Estimates for ideal, clean interfaces

Crystal, Functional, Work of separation [J/m²]
I4/mmm WSi2(001) on P63/mmc MnAs(10-10), ML-r2SCAN+rVV10, 1.82